La₃MnSi₅Rh₅ (I4̄3m) by ML-r2SCAN => largest magnetic moment from the spin density integrated over an atomic sphere 3.72 μB
UAc₂Si₂ (I4/mmm) by ML-r2SCAN => largest magnetic moment from the spin density integrated over an atomic sphere 2.38 μB
Mn₂SiSe₃ (Pm) by ML-r2SCAN+rVV10 => largest magnetic moment from the spin density integrated over an atomic sphere 4.11 μB
GeIrPdRh₂O (I4mm) by ML-r2SCAN => largest magnetic moment from the spin density integrated over an atomic sphere 0.30 μB
Pt₂CuRh₃O₈ (Cm) by ML-r2SCAN+U => largest magnetic moment from the spin density integrated over an atomic sphere 0.61 μB
MnFe₂SbMoRu₂ (Cm) by ML-r2SCAN => largest magnetic moment from the spin density integrated over an atomic sphere 3.43 μB
YCo4Au3O12 (Im-3) by ML-r2SCAN+U => largest magnetic moment from the spin density integrated over an atomic sphere 1.79 μB
ZnPd₃Cu (C2/c) by ML-r2SCAN => largest magnetic moment from the spin density integrated over an atomic sphere 0.27 μB
KFe₃CuF₉ (Pnma) by ML-r2SCAN+U => largest magnetic moment from the spin density integrated over an atomic sphere 3.66 μB
VRh₆In (P4/mmm) by ML-r2SCAN => largest magnetic moment from the spin density integrated over an atomic sphere 0.57 μB
Y₆Mg₃Ni₆Pt₈Pb (Immm) by ML-r2SCAN => largest magnetic moment from the spin density integrated over an atomic sphere 0.43 μB
SnMoSe₂ (P6₃/mmc) by ML-r2SCAN => largest magnetic moment from the spin density integrated over an atomic sphere 0.65 μB
Fe₃TiSn₂(AsO₄)₆ (R3) by ML-r2SCAN+U => largest magnetic moment from the spin density integrated over an atomic sphere 3.98 μB
CoPt₈Al₂ (C2/m) by ML-r2SCAN => largest magnetic moment from the spin density integrated over an atomic sphere 2.24 μB
Zn₂MnTeO₆ (C2/c) by ML-r2SCAN+U => largest magnetic moment from the spin density integrated over an atomic sphere 4.16 μB
ZrRuPt₂ (P4/mmm) by ML-r2SCAN => largest magnetic moment from the spin density integrated over an atomic sphere 0.54 μB